- amorphous Sn57Al22B13Ti8 oxide: ML-r2SCAN+rVV10 (remark: a learned potential made the glass) density 5.4 g/cm³
- BaHf0.25Sn0.75O3/PbZr0.25Sn0.75O3 on PbSnO3(001): an ML model of a dielectric-dependent hybrid+SOC (remark: this method failed a lab check) hole barrier from the first layer into the second -1.1 eV
- zinc diphosphide (space group P4_32_12, no. 96), Ir on the P site: ML-r2SCAN with HSE06 band edges (remark: further charges may be stable) transition level above valence band (0/-1) 1.3 eV
- Ag2BeSiS4 (space group P2_1/c, no. 14), Pd on the Be site: ML-r2SCAN with HSE06 band edges (remark: further charges may be stable) transition level above valence band (+1/0) 0.5 eV
- Cs3AgCr2O8 (space group P-3m1, no. 164): ML-HSE06 hybrid DFT predicted band gap 3.9 eV
- La3Th4P4 (space group Immm, no. 71): ML-DFT (PBEsol) shear modulus 38 GPa
- Y3TiAl3Ge3O17 (space group R-3m, no. 166): ML-r2SCANh static dielectric constant 18
- P4/mmm CuAu(001)/Fm-3m LaMg3(110) interface: ML-r2SCAN+rVV10 (remark: this method failed a lab check) work of separation 3.0 J/m²